{"formula": "triclinic C19H11BrN2O3", "sg": "P-1", "xc": "ML-r2SCAN+rVV10", "predicted band gap E_g [eV]": 2.19}